Within ML-r2SCAN, a (010)-oriented AlCo$_{2}$B$_{2}$ surface (space group Cmmm) is found to have a work function of 4.4 eV.
a (31$\bar{2}$)-oriented Sn$_{2}$Ge surface (space group C2/m) was studied in ML-r2SCAN, where its work function equals 4.5 eV.
a (0001)-oriented Ga$_{3}$RhRu$_{2}$Sc$_{3}$ surface (space group P$\bar{6}$2m) was studied in ML-r2SCAN, where its work function equals 3.7 eV.
Within ML-r2SCAN, the (001) facet of triniobium aluminide (Nb$_{3}$Al) (space group Cmcm) is found to have a work function of 4.5 eV.
a (100)-oriented In$_{2}$Ca$_{4}$N surface (space group I4$_{1}$/amd) was studied in ML-r2SCAN, where its work function equals 2.9 eV.
Within ML-r2SCAN, a (321)-oriented Sn$_{3}$Hf$_{2}$Tb$_{6}$Rb$_{3}$Te$_{19}$ surface (space group I4/mmm) is found to have a work function of 4.4 eV.
Within ML-PBEsol, a (001)-oriented In$_{2}$ZnAg$_{2}$ surface (space group C2/c) is found to have a work function of 4.2 eV.
The (010) surface of CaRu2Si2 (space group Fddd) was studied in ML-r2SCAN, where its work function equals 4.2 eV.